RhCu2Sn (Cmcm, no. 63)
functional: ML-r²SCAN
DOS at the Fermi level (SOC included): 0.397 per eV per atom

Pt2NiSi (I4/mmm, no. 139)
functional: ML-r²SCAN
DOS at the Fermi level (SOC included): 0.481 per eV per atom

HfNi3Si4 (I4/mmm, no. 139)
functional: ML-r²SCAN
DOS at the Fermi level (SOC included): 0.284 per eV per atom

Ba8InSn3Pt2Rh (P312, no. 149)
functional: ML-r²SCAN
DOS at the Fermi level (SOC included): 0.498 per eV per atom

Ti3C2P (P63/mmc, no. 194)
functional: ML-r²SCAN
DOS at the Fermi level (SOC included): 0.436 per eV per atom

ZrCo2RuB (P4/mmm)
functional: ML-r²SCAN
DOS at the Fermi level (SOC included): 0.322 per eV per atom

SbIrS2 (P3m1, no. 156)
functional: ML-r2SCAN+rVV10
DOS at the Fermi level (SOC included): 0.173 per eV per atom

Zr3Tc2Au (P4/mmm, no. 123)
functional: ML-r²SCAN
DOS at the Fermi level (SOC included): 0.573 per eV per atom